These calculated values have been blurred a little, so none is exact.

Question: For Si incorporated on the Zr sublattice complexed with Sc incorporated on the Zr sublattice in monoclinic ZrO₂ (P2₁/c, #14), what is the (0/−1) CTL above the VBM in approximate PBE0? Answer: 1.28 eV.
As for S incorporated on the O sublattice complexed with N incorporated on the O sublattice in β-Ga₂O₃, the ΔE relative to the closest pair (lowest found, q = -1, d = 4.41 Å) with approximate DFT-r2SCAN comes out at about 0.09 eV.
For reference, the approximate DFT-r2SCAN diffusion activation energy for Zr migration by the vacancy mechanism in Ti (P63/mmc, hcp, on Ti's site, paired with a vacancy of Ti) is 3.29 eV.
The entry for an amorphous Ta₀.₆Si₀.₄O₂.₃/Si gate stack (remark: a learned potential made the glass; this method failed its lab check) records the approximate r2SCAN with hybrid band edges valence band offset of Si with respect to Ta₀.₆Si₀.₄O₂.₃ as 3.98 eV.
Turning to P in place of Ge or Si at the interface of Si0.5Ge0.5 on Si(001) (1.69×10¹⁴ per cm²) (remark: the alloy is an ordered stand-in), the approximate DFT-r2SCAN E_seg (relative to bulk Si₀.₅Ge₀.₅) amounts to about -0.09 eV.
Within approximate DFT-r2SCAN, the grain-boundary segregation free energy ΔG_seg for Pb solute in Mo at 650 K comes to about -1.5 eV.
The approximate r2SCAN+rVV10 with HSE06 band edges data give the valence band offset of SnS₂ with respect to MoSTe for MoSTe on SnS2 (remark: unreliable, as it has next to no gap; this method failed a lab check: barrier for holes) as -1.6 eV.
Entry for an interstitial F atom complexed with P incorporated on the N sublattice in wurtzite GaN (remark: F_i can rearrange into a lower defect): approximate DFT-HSE06 binding energy Eb (> 0 is attractive) for neutral pair from neutral constituents = about 0.57 eV.
Applied to a film of Co₃Zr on amorphous Al₂O₃ (remark: a learned potential made the glass), approximate DFT-r2SCAN gives the unrelaxed work of separation as about 2.89 J m-2.
For a system consisting of Zn in Co at 550 K, the approximate DFT-r2SCAN E_seg,min is 0.08 eV.
The E_mig for 3D diffusion that approximate DFT-r2SCAN assigns to Zn migration by the vacancy mechanism in GaP (F-43m, zinc-blende, on Ga's site, paired with a vacancy of Ga, charge -4) (remark: The guest and the vacancy have formal charges of one sign, so they may repel, and be kept together only by the definition) is 1.6 eV.
The E_seg (relative to bulk GaAs) for Bi in place of As at the interface of Al0.5Ga0.5As on GaAs(001) (1.56×10¹⁴ per cm²), according to approximate DFT-HSE06, is 0.03 eV.
The approximate r2SCAN+rVV10 with HSE06 band edges result for the conduction band offset of Rb₂PtC₂ with respect to AlGaAs₂ of Rb₂PtC₂ (101̄0) deposited on AlGaAs₂ (100) [zincblende (110)] is 1.03 eV.
For Cu(001) on Li3PO4(110) (lithiophosphate structure), the Schottky barrier to the conduction band at the approximate r2SCAN+rVV10 with HSE06 band edges level of theory is 4.80 eV.
The approximate DFT-HSE06 result for the binding energy Eb (> 0 is attractive) for EF at midgap of interstitial O next to interstitial O in β-Ga2O3 (C2/m) is about 0.10 eV.
For reference, the approximate DFT-HSE06 binding energy Eb (> 0 is attractive) for neutral pair from neutral constituents for O incorporated on the C sublattice complexed with Mg incorporated on the Si sublattice in 4H-SiC is about 6.11 eV.
